Machine-learning estimates for real and hypothetical materials (not calculations):

| Compound | Symmetry | Theory | CBM effective mass [m0] |
|---|---|---|---|
| SrZnS2 | Pnma | ML-r2SCAN+rVV10 | 0.43 |
| AgFe2CoF8 | Imm2 | ML-r2SCAN+U+rVV10 | 7.2 |
| K4Sn3GeF20 | Fdd2 | ML-r2SCAN | 0.80 |
| AgAs2PO6 | C2/c | ML-r2SCAN+rVV10 | 1.45 |